Rough figures, taken from calculations and perturbed at random

Compound & Case & Theory & (+1/0) thermodynamic transition level above the valence band edge [eV] \\
\hline
baddeleyite-type hafnium(IV) oxide & complex formed by a Si-for-Hf substitution and a Ta-for-Hf substitution & approximate HSE06 & 4.4 \\